These calculated values have been blurred a little, so none is exact.

With exchange and correlation described by approximate DFT (r2SCAN), the transition level above valence band (-1/-2) for a nitrogen–boron divacancy in B1 N1 (F$\bar{4}$3m) is 1.96 eV.
According to approximate DFT (r2SCAN), the transition level above valence band (0/-1) for a native N interstitial neighboring substitutional Fe on the Ga site in Ga1 N1 equals about 2.31 eV.
The approximate hybrid DFT (HSE06) functional places the transition level above valence band (+2/0) for a native Ga interstitial neighboring substitutional Be on the Ga site in β-Ga$_2$O$_3$ (C2/m) (remark: Be_Ga–Ga_i(+2) has rearranged away from the named sites; the host may rearrange around Be_Ga–Ga_i(0); at or just beyond a band edge in HSE06) at about 4.61 eV.
For reference, the approximate DFT (r2SCAN) transition level above valence band (+2/+1) for substitutional Si on the Zn site neighboring substitutional Cu on the Zn site in O1 Zn1 is about 0.64 eV.
In the approximate PBE0 description of substitutional Zn on the Ga site neighboring substitutional Fe on the Ga site in monoclinic Ga$_2$O$_3$, the transition level above valence band (0/-1) is 1.45 eV.
For N on O's site next to N on O's site in alpha-Al2O3 (R-3c), approximate PBE0 gives the transition level above valence band (+1/0) as about 2.53 eV.
Approximate hybrid DFT (HSE06) | C on P's site next to P on In's site in zinc-blende InP (F-43m) | transition level above valence band (0/-1) | about 1.1 eV
Applied to substitutional Ta on the W site neighboring substitutional P on the Se site in 2H-WSe$_2$ (P6$_3$/mmc), approximate DFT (r2SCAN) gives the transition level above valence band (0/-1) as -0.2 eV.
What does approximate DFT (r2SCAN) give for the transition level above valence band (+1/0) of a substitutional C impurity neighboring a substitutional Bi impurity in Si? 0.0 eV.
This section concerns substitutional La on the Hf site neighboring substitutional La on the Hf site in ordered Hf$_{0.5}$Zr$_{0.5}$O$_2$ (Pc, alloy in an ordered configuration) (remark: the host may rearrange around La_Hf–La_Hf(0); La_Hf–La_Hf(-2) can rearrange into a lower defect; La_Hf–La_Hf can rearrange into a lower defect), whose transition level above valence band (0/-2) in approximate hybrid DFT (HSE06) is 0.83 eV.
With exchange and correlation described by approximate DFT (r2SCAN), the transition level above valence band (+7/+6) for a missing O atom neighboring substitutional N on the O site in Ga1 In1 O4 Zn1 (P2/m, alloy in an ordered configuration) (remark: the host may rearrange around N_O–v_O(+7); N_O–v_O(+7) may not be converged; N_O–v_O(+6) may not be converged) is -0.98 eV.
Q: What is the approximate hybrid DFT (HSE06) transition level above valence band (0/-1) for Hf on Al's site next to a vacancy of O in rhombohedral LaAlO3 (R-3c)? A: about 4.89 eV.
Within approximate DFT (r2SCAN), the transition level above valence band (0/-1) for substitutional Li on the Ga site neighboring substitutional Fe on the Ga site in Ga1 N1 comes to 0.38 eV.
